Values estimated by a neural network (not calculations):

compound, space group, theory, remark, result
a-Mg57B43, -, ML-DFT-r2SCAN, a learned potential made the glass, density (d) 2.20 g/cm3
amorphous 63MgO-28.1Ga2O3-8.9Y2O3 (mol%), -, an ML model of a learned potential, -, mass per unit volume 3.94 g/cm3
ScCoNi, P-6m2, ML-DFT-r2SCAN, -, Drude plasma frequency 3.11 eV
Sn(H2PO4)(PO4), P21/c, ML-r²SCAN+rVV10, -, ΔH_f -1.97 eV per atom
barium aluminate, Pnma, ML-DFT-r2SCAN, -, bulk modulus B 159 GPa
Ti2Ga deposited on AlGaSb2 (001), -, ML-r²SCAN with HSE06 band edges, this method failed a lab check, Schottky barrier Φ_n 0.52 eV
Cs2CaCeS4, P2/m, ML-DFT-HSE06, -, predicted VBM–CBM gap 2.16 eV
Zr3Co deposited on SiGe (110), -, ML-r²SCAN with HSE06 band edges, this method failed a lab check, Schottky barrier Φ_n 0.55 eV
KSc4Zr3N8, R-3m, ML-DFT-r2SCAN, -, elastic shear modulus 134 GPa
"InGaP (37.5% In)/Al0.375Ga0.625As0.375Sb0.625 interface, coherently strained to (110)-oriented InAs0.3125P0.6875", -, ML-HSE06 + spin-orbit coupling, this method failed a lab check, conduction band offset (second layer relative to the first layer) 0.66 eV
tungsten carbide (10-10) (P-6m2)/iridium triarsenide (110) (Im-3), -, ML-r²SCAN+rVV10 with HSE06 band edges, this method failed a lab check, Schottky barrier Φ_n 0.82 eV
Nb4Ga2CN, P-3m1, ML-DFT-r2SCAN, -, Drude plasma frequency 4.16 eV